Approximate values: calculated results with some random noise added.

In the approximate r2SCAN meta-GGA description of the Al₀.₂₅Ga₀.₇₅As-on-GaAs(001) heterointerface, the conduction band offset (Al0.25Ga0.75As less GaAs) is about 0.21 eV.
Approximate r2SCAN meta-GGA conduction band offset (Al0.5Ga0.5As less GaAs) for the Al₀.₅Ga₀.₅As-on-GaAs(001) heterointerface: about 0.30 eV.
In this work, the conduction band offset (AlN less GaN) for the AlN-on-GaN(0001) heterointerface at the approximate HSE06 hybrid DFT level is 1.42 eV.
Property: conduction band offset (Al0.5Ga0.5As less GaAs); system: the Al₀.₅Ga₀.₅As-on-GaAs(001) heterointerface; approximate r2SCAN meta-GGA value: 0.35 eV.
The conduction band offset (Si0.75Ge0.25 less Si) for the Si₀.₇₅Ge₀.₂₅/Si(110) heterointerface (remark: the alloy is an ordered stand-in), according to approximate HSE06 hybrid DFT, is -0.12 eV.
The conduction band offset (Al0.25Ga0.75N less GaN) that approximate HSE06 hybrid DFT assigns to the interface of Al0.25Ga0.75N on GaN(0001) is 0.22 eV.
System: the In₀.₅Al₀.₅As-on-In₀.₅Ga₀.₅As(001) heterointerface; functional: approximate HSE06 hybrid DFT; conduction band offset (In0.5Al0.5As less In0.5Ga0.5As): 0.63 eV.
Estimated conduction band offset (Si0.5Ge0.5 less Ge) for the Si₀.₅Ge₀.₅/Ge(001) heterointerface (remark: the alloy is an ordered stand-in) (approximate r2SCAN meta-GGA): about -0.10 eV.
Note on the Si₀.₇₅Ge₀.₂₅/Si(001) heterointerface (remark: the alloy is an ordered stand-in): conduction band offset (Si0.75Ge0.25 less Si) with approximate HSE06 hybrid DFT is about -0.20 eV.
For the AlN-on-GaN(0001) heterointerface, approximate r2SCAN meta-GGA gives the conduction band offset (AlN less GaN) as about 1.43 eV.
Result for the In₀.₅Ga₀.₅P-on-GaAs(001) heterointerface, approximate r2SCAN meta-GGA level, conduction band offset (In0.5Ga0.5P less GaAs): 0.35 eV.
For the interface of AlAs on GaAs(001), the conduction band offset (AlAs less GaAs) at the approximate r2SCAN meta-GGA level of theory is about 0.31 eV.
[approximate r2SCAN meta-GGA] The conduction band offset (In0.25Ga0.75N less GaN) for the interface of In0.25Ga0.75N on GaN(0001) is about -0.62 eV.
The approximate HSE06 hybrid DFT number for the conduction band offset (In0.25Ga0.75As less GaAs) of the In₀.₂₅Ga₀.₇₅As-on-GaAs(001) heterointerface is -0.13 eV.
If approximate HSE06 hybrid DFT is used for the interface of In0.5Ga0.5As on InP(001), the resulting conduction band offset (In0.5Ga0.5As less InP) is about -0.25 eV.
Approximate HSE06 hybrid DFT predicts the conduction band offset (Al0.25Ga0.75As less GaAs) for the interface of Al0.25Ga0.75As on GaAs(001) to be about 0.2 eV.
Going by approximate r2SCAN meta-GGA, the conduction band offset (GaP less Si) for the interface of GaP on Si(001) should be about 0.5 eV.
In the approximate r2SCAN meta-GGA description of the Si₀.₅Ge₀.₅/Si(001) heterointerface (remark: the alloy is an ordered stand-in), the conduction band offset (Si0.5Ge0.5 less Si) is about 0.1 eV.
